Mg2NiPdGa4 (Amm2) by ML-DFT-r2SCAN → ε2^inter(1 eV) 35.0
Mg2NiCa2 (C2/m, #12) by ML-DFT-r2SCAN → ε2^inter(1 eV) 28.4
Y2CaAl3 (P4/mmm) by ML-DFT-r2SCAN → ε2^inter(1 eV) 17.0
ZrHf3Te2P2 (P3m1, #156) by ML-DFT-r2SCAN → ε2^inter(1 eV) 32.0
Gd2NF2 (P-3m1, #164) by ML-r2SCAN+rVV10 → ε2^inter(1 eV) 4.08
Ni2Ga8InZn2 (C2/m, #12) by ML-DFT-r2SCAN → ε2^inter(1 eV) 72
La3Pt2Sn (P4/mmm) by ML-DFT-r2SCAN → ε2^inter(1 eV) 29.6
YScAlV3Au3 (P21/m) by ML-DFT-r2SCAN → ε2^inter(1 eV) 30.7
Zn3IrY2 (R-3m, #166) by ML-DFT-r2SCAN → ε2^inter(1 eV) 32.6
GaAg9Sc2 (P4/mmm, #123) by ML-DFT-r2SCAN → ε2^inter(1 eV) 37.2
CuZn4Ca5 (I4122, #98) by ML-DFT-r2SCAN → ε2^inter(1 eV) 17.6
PtRhCoV (Pmmm, #47) by ML-DFT-r2SCAN → ε2^inter(1 eV) 44.9
NiTc3P4 (Pm, #6) by ML-DFT-r2SCAN → ε2^inter(1 eV) 24.3
In4Au3YBa2 (Cccm, #66) by ML-DFT-r2SCAN → ε2^inter(1 eV) 29.7
PtPdRuMo (Pmmm, #47) by ML-DFT-r2SCAN → ε2^inter(1 eV) 69
ZnNi3Hf2 (P4mm, #99) by ML-DFT-r2SCAN → ε2^inter(1 eV) 19.4
ZnCuCa (Pnma, #62) by ML-DFT-r2SCAN → ε2^inter(1 eV) 30.2
La8RhIr4 (R-3m) by ML-DFT-r2SCAN → ε2^inter(1 eV) 28.0
Zn2Ru4La (P42/mnm, #136) by ML-DFT-r2SCAN → ε2^inter(1 eV) 42.6
AlNi6Pt (P4/mmm, #123) by ML-DFT-r2SCAN → ε2^inter(1 eV) 46.8
YNi3Ga2 (P6/mmm) by ML-DFT-r2SCAN → ε2^inter(1 eV) 33.1
PtCu4Sc (F-43m, #216) by ML-DFT-r2SCAN → ε2^inter(1 eV) 29.1
scandium monotelluride (ScTe) (Fm-3m, #225) by ML-r2SCAN+rVV10 → ε2^inter(1 eV) 4.66
W3YSi4 (Pmm2, #25) by ML-DFT-r2SCAN → ε2^inter(1 eV) 30.3
In4Pd2YBa (Amm2, #38) by ML-DFT-r2SCAN → ε2^inter(1 eV) 30.2
GaNi2Er2 (P4/mbm, #127) by ML-DFT-r2SCAN → ε2^inter(1 eV) 40.7
TiCaAg2Ru2 (P-3m1) by ML-DFT-r2SCAN → ε2^inter(1 eV) 31.3
La2GeSi (Pmc21) by ML-DFT-r2SCAN → ε2^inter(1 eV) 22.4
Pt30Mo3Co3Mn8Hf8 (Fm-3m, #225) by ML-DFT-r2SCAN → ε2^inter(1 eV) 42.1
Ga2In2Mg (P4/mbm, #127) by ML-DFT-r2SCAN → ε2^inter(1 eV) 76
Ti8C3N4 (P4332, #212) by ML-DFT-r2SCAN → ε2^inter(1 eV) 35.9
Ga3Ni12Nb (P4/mmm, #123) by ML-DFT-r2SCAN → ε2^inter(1 eV) 65